Surrogate-model predictions for known or invented materials (not simulated directly).

Calculations on Co₄ThLaB₄ (P4/mmm, #123) with ML-r²SCAN, quasi-harmonic to first order yield a mean linear thermal expansion at 300 K by r2SCAN of 7.2 10⁻⁶/K.